Crystal	Space group	Case	Theory	Remark	Result
Ca(SCN)2	C2/c	(11-1) surface	ML-r2SCAN	-	surface energy per unit area 0.19 J m-2
Fm-3m PtSn2(111) on Amm2 BaTiO3(100)	-	-	ML-r2SCAN+rVV10 with HSE06 band edges	this method failed a lab check	Schottky barrier to the conduction band 0.22 eV
MoScO<sub>4</sub>Cl	C2/m	chlorine monovacancy (V<sub>Cl</sub>), in the growth that favours it most	ML-r2SCAN with HSE06 band edges	further charges may be stable	midgap formation energy -0.01 eV
ErAuO<sub>2</sub> (erbium gold oxide)	P-6c2	-	ML-r2SCAN	without LO-TO splitting	ω<sub>max</sub>(Γ) 673 1/cm